Properties predicted by machine learning for possibly hypothetical materials (not simulated directly):

When Cd2Mg2S6ScTl (Cm, no. 8) is calculated with ML-r2SCAN and r2SCAN+rVV10, the high-frequency dielectric constant ε∞ is 5.74.
We ran ML-r2SCAN, quasi-harmonic to first order on Al2BaGdGe2 (P63/mmc, no. 194) and found that its r2SCAN-calculated average linear thermal expansivity at T = 300 K is 12.9 ppm/K.
When amorphous zirconium silicon bismuth oxide (Si/(Zr+Si+Bi) = 0.28, Bi/(Zr+Si+Bi) = 0.21) is calculated with ML-r2SCAN+rVV10 (remark: a learned potential made the glass), the mass density (ρ) is 5.35 g/cm^3.
When amorphous Ge48Se24S16Te12 is calculated with ML-r2SCAN with HSE06's shift (remark: a learned potential made the glass; this method failed a lab check), the estimated Tauc band gap is 0.75 eV.
When GeKS2SeTl (P-1, no. 2) is calculated with ML-r2SCAN+rVV10, the K0 is 19.0 GPa.
When the junction between InAs and In0.25Al0.125Ga0.625As0.125Sb0.875 on In0.75Al0.25As(001) is calculated with ML-HSE06 with spin–orbit coupling (remark: this method failed a lab check), the band offset VBM(InAs) − VBM(In0.25Al0.125Ga0.625As0.125Sb0.875) is -0.61 eV.
We ran ML-GW (G0W0@r2SCAN) on BeIn2SiN4 (Pmn21) and found that its estimated bandgap energy is 3.00 eV.
When a Cl substitutional on Te in double perovskite calcium orthotellurate is calculated with ML-DFT-HSE06 (remark: further charges may be stable), the ε(0/+1) − Ev is 1.77 eV.
When Ac2Zr2O7 (Fd-3m) is calculated with ML-DFT-r2SCAN, the formation enthalpy is -3.80 eV/atom.
When the (010) surface of Ca2MgO3 (Cmc21) is calculated with ML-DFT-r2SCAN, the ionisation energy is 4.25 eV.
When the (112) facet of NbSiSm (I4/mmm, no. 139) is calculated with ML-DFT-r2SCAN, the surface energy is 1.48 J/m².
When GeMgRh2 (P63/mmc, no. 194) is calculated with ML-DFT-r2SCAN, the electron-phonon resistivity at 300 K is 23.1 uOhm cm.
We ran ML-DFT-HSE06 on CuHfKO4V (C2221, no. 20) and found that its formation enthalpy is -2.36 eV/atom.
We ran ML-DFT-HSE06 on a Ba-on-W antisite defect in BaN2OW (P1, no. 1) (remark: further charges may be stable) and found that its acceptor ionization energy (-1/0) is 0.66 eV.
We ran ML-DFT-r2SCAN on GeK4Se4 (Pnma, no. 62) and found that its high-frequency dielectric constant ε∞ is 3.73.
We ran ML-GW (G0W0@r2SCAN) on Na2Ca2GdBO6 (C2/m) and found that its estimated bandgap energy is 6.19 eV.
When Rh (111) on a C-terminated tungsten carbide-type MoC (0001) substrate is calculated with ML-r2SCAN+rVV10 (remark: this method failed a lab check), the separation work is 6.02 J/m².
We ran ML-DFT-HSE06 on EuFeTeBr6 (P-31c) and found that its estimated bandgap energy is 1.40 eV.
When BaNa3S2Se6Tl3 (P-1, no. 2) is calculated with ML-r2SCAN+rVV10, the formation enthalpy is -0.85 eV/atom.
When Nb6C5 on Si(110) is calculated with ML-DFT-r2SCAN, the specific interface energy γi is 0.94 J/m².
We ran an ML model of the study of adsorption in HSE06+D4 (starting from r2SCAN's structures) on the (112) surface of La6Sb3As2Te (C2/m) and found that its E_ads(H) from HSE06+D4 is 0.01 eV.
When CMo2NNb4 (Pnma, no. 62) is calculated with ML-DFT-r2SCAN, the estimated bandgap energy is 0.00 eV.
When interstitial B in B6O15Sc4 (R3, no. 146) is calculated with ML-DD-RSH-CAM (remark: further charges may be stable), the acceptor ionization energy (-1/0) is 6.21 eV.
We ran ML-DFT-r2SCAN on one gallium and one yttrium atom with their lattice sites swapped in Ga2Y (Fd-3m, no. 227) (charge: 0) and found that its energy required to interchange two atoms on nearby lattice sites is 3.40 eV.